Estimates, from a fitted model

# ML-estimated Debye temperature [kelvin]; ML-estimated shear modulus [GPa]; ML-estimated elastic modulus [GPa]
intermetallic Fe0.46Ni0.54 (Fm-3m) = 425 73 189
intermetallic Zr0.62Ti0.38 = 278 34.3 91
Ir5SiGa = 276 104 276
intermetallic SrGaIn2 (Cmcm) = 217 24.5 62
PrAl3O (praseodymium aluminum oxide) = 406 54 136
intermetallic MgBi = 159 15.9 40.3
LaNi2Ge0.3P1.7 = 408 66 177
K0.05Rb0.95Cl (potassium rubidium chloride) = 169 7.6 19.5
Sc3Tl3Se10 (scandium thallium selenide) = 180 17.7 44.4
Al4SiNi = 521 60 155
Fe2Os2O7 (iron osmium oxide) (Fd-3m) = 470 91 239
ScCr6Ge6 (scandium chromium germanide) = 499 90 212
ScRu4Cu18N (scandium ruthenium copper nitride) = 343 61 169
SrCr2P2 (strontium chromium phosphide) = 345 40.5 102
Ca3ZnPdO6 (calcium zinc palladium oxide) = 469 62 161
Ge4As3 = 298 36.5 89